# Machine-learning estimates for known or invented materials (not simulated directly)

Crystal & Space group & Method & Hole effective mass [mₑ] \\
\hline
ScLiFrBr5 & C2/c & ML-r2SCAN+rVV10 & 2.90 \\
Ir2Sn3Se3 & R-3 & ML-r2SCAN+rVV10 & 0.187 \\
RuBa2O2Se2 & C2/m & ML-r²SCAN & 1.99 \\
UNa2Cs3Cl9 & P-3m1 & ML-r2SCAN+rVV10 & 21.9 \\
Na3GeO2(HBrO6)·5H2O & P-1 & ML-r2SCAN+rVV10 & 24.4 \\
CuHgSrO3 & Imm2 & ML-r²SCAN & 1.06 \\
Sr3O4 & Pbam & ML-r²SCAN & 2.77 \\
Sr2SnO4 & Ama2 & ML-r2SCAN+rVV10 & 3.5 \\
AgLiGe2Cl6 & Pa-3 & ML-r²SCAN & 6.2 \\
Cs3TaO8 & I-42m & ML-r²SCAN & 8.1 \\
Nb3SeBrCl6 & P3m1 & ML-r2SCAN+rVV10 & 8.6 \\
RbTcTeSO2 & P-31m & ML-r²SCAN & 1.68 \\
C10H8TlN3O2 & P2/c & ML-r2SCAN+rVV10 & 5.0 \\
GeSb2S4 & C2/m & ML-r2SCAN+rVV10 & 0.43 \\
VHfSc2O6 & I4mm & ML-r2SCAN+U & 12.7 \\
BiNdO3 & R-3 & ML-r²SCAN & 2.88 \\
C14H18I2N2 & P222 & ML-r2SCAN+rVV10 & 4.9 \\
AuSbO4 & Cc & ML-r²SCAN & 3.4 \\
Rb3LiBe2F8 & Imm2 & ML-r²SCAN & 15.3 \\
Be3ZnSe4 & P3m1 & ML-r2SCAN+rVV10 & 0.69 \\
Ce2AlVO6 & P1 & ML-r2SCAN+U & 16.3 \\
Ir2Ga3Ca4K3O14 & Fd-3m & ML-r²SCAN & 3.9 \\
Cu2Ti3Sr2Po2O15 & P21/m & ML-r²SCAN & 5.0 \\
Ag2NaCs3P2 & Pm & ML-r2SCAN+rVV10 & 2.31 \\
SnMg3Rb6Cs2I16 & P-1 & ML-r2SCAN+rVV10 & 5.4 \\
NbKSCl4 & C2 & ML-r2SCAN+rVV10 & 3.7 \\
MoPbO4 & Pmmn & ML-r2SCAN+rVV10 & 1.48 \\
ZnCaBa2Te2O2 & P21 & ML-r2SCAN+rVV10 & 0.83 \\
ordered Cd0.2Zn0.8S & P3m1 & ML-r²SCAN & 1.23 \\
BeKCsCl4 & P21/m & ML-r2SCAN+rVV10 & 2.23 \\
H19C19S2NO7 & P21 & ML-r2SCAN+rVV10 & 12.0 \\
Ho(ThO3)Cl & Pnma & ML-r²SCAN & 2.56 \\